Pb2In(OH)7 (C2/c) | ML-r²SCAN | formation energy -1.19 eV per atom
Y2MgSe4 (C2/m, monoclinic), at 300 kelvin | ML-r2SCAN+rVV10 | isotopically pure lattice thermal conductivity 3.07 W/(m K)
ZrTiVO6 (C2, monoclinic) | ML-r2SCAN+U | mean electron effective mass 4.1 electron masses
titanium(0001)/monolayer hafnium diselenide | ML-r2SCAN+rVV10 | unrelaxed work of separation 2.32 J/m²
KLi7In16S21Br8O3 (Ima2, orthorhombic) | ML-HSE06 | estimated band gap 2.43 eV
Na7Ca5Al2Ge7Sb13 (P63mc, hexagonal), temperature: 300 | ML-r2SCAN+rVV10 | mean lattice thermal conductivity with one isotope of each element at 300 K by the Boltzmann equation in r2SCAN 0.73 W/(m K)
Sr9In3La2 (C2/m, monoclinic) | ML-r²SCAN | formation energy -0.26 eV per atom
a-PdSi (atomic ratio Pd:Si = 13:87) | ML-r²SCAN (remark: a learned potential made the glass) | density 4.16 g/cm³
CaLaPTe (R3m, rhombohedral) | ML-r2SCAN+rVV10 | mean electron effective mass 0.39 electron masses
CsRb7Ca2F10 (P-62m) | ML-HSE06 | estimated band gap 0.00 eV
Zr5Ru4In(102) slab (P4/mmm, tetragonal) | ML-r²SCAN | adsorption energy of S by r2SCAN -3.45 eV
amorphous Ge38Ga25Te20Se17 | ML-r²SCAN (remark: a learned potential made the glass) | static dielectric constant 18.5
K5AlO4 (Pbca) | ML-r2SCAN0 | static dielectric constant 7.4
Ba3Sr4Nb2Zn3O15 (P1, triclinic) | ML-r²SCAN | formation energy -2.81 eV per atom
a-ZrTeSe (atomic ratio Zr:Te:Se = 58:33:9) | ML-r2SCAN with HSE06's shift (remark: a learned potential made the glass; this method failed a lab check) | estimated Tauc gap 2.29 eV
Ba8Bi3SbTe2 (Pm, monoclinic), neutral Te monovacancy, Te-rich conditions | ML-r2SCAN+rVV10 | formation energy 4.51 eV
CaHg2Se2S(010) slab (Cmc21, orthorhombic) | ML-r2SCAN+rVV10 | surface energy 0.32 J/m²
Ir(001) on SnO(001) (litharge structure) | ML-r2SCAN+rVV10 with HSE06 band edges | electron barrier 0.08 eV
bilayer Bi2SeS2 | ML-r2SCAN+rVV10 (remark: this method failed a lab check) | work of separation 0.273 J/m²
orthorhombic silver thioarsenate (010)/tetragonal Zr3GeO8(101) heterojunction | ML-r2SCAN+rVV10 with HSE06 band edges | valence offset (film less substrate) 1.90 eV
CaAuSi3(100) slab (I4mm, tetragonal) | ML-RPBE | adsorption energy of CO by RPBE -0.51 eV
amorphous Al46Ti38La16 oxide | ML-r2SCAN+rVV10 (remark: a learned potential made the glass) | formation energy -3.38 eV/atom
a-WHfSi (atomic ratio W:Hf:Si = 46:3:51) | ML-r²SCAN (remark: a learned potential made the glass; the modulus is about 15% above a fully relaxed glass's) | Young's modulus 208 GPa
zinc oxide (000-1)/YRh interface | ML-r²SCAN | interface energy -2.78 J/m²
YScCuIn(311) slab (F-43m, cubic) | ML-RPBE | adsorption energy of N by RPBE -2.20 eV
Ba3IrO5(100) slab (P4212, tetragonal) | ML-r²SCAN | ionization potential 2.00 eV
HgS (P63mc), interstitial Hg | ML-DD-RSH-CAM (remark: further charges may be stable) | transition level above valence band (+1/0) 0.67 eV
Ca2YbO3 (P-3m1, trigonal) | ML-r²SCAN | estimated band gap 0.00 eV
Ca2YW2O8(PO4) (I41/a, tetragonal) | ML-r²SCAN | static dielectric constant 12.0
CsRb2UCl6 (P21/c) | ML-r2SCAN+U and HSE06 | electronic permittivity 2.47
yttrium oxide(111) slab (Ia-3, cubic) | ML-RPBE | adsorption energy of N by RPBE 1.99 eV
a-YMgHfH (atomic ratio Y:Mg:Hf:H = 32:28:4:36, 2.335 g/cm3) | ML-r²SCAN (remark: a learned potential made the glass) | static dielectric constant 15.6